{"formula": "amorphous Fe76P13Si5Ta6", "xc": "ML-r2SCAN meta-GGA", "remark": "a learned potential made the glass", "density [g/cm³]": 7.99}
{"formula": "amorphous In12As15Te7Se66 (at.%)", "xc": "ML-r²SCAN+rVV10", "remark": "a learned potential made the glass", "density [g/cm³]": 4.84}
{"formula": "Ta70Ga17Si13 glass (at.%)", "xc": "ML-r2SCAN meta-GGA", "remark": "a learned potential made the glass", "density [g/cm³]": 13.87}
{"formula": "amorphous (Ta2O5)0.495(Al2O3)0.219(Y2O3)0.19(SiO2)0.095", "xc": "ML-r²SCAN+rVV10", "remark": "a learned potential made the glass", "density [g/cm³]": 6.36}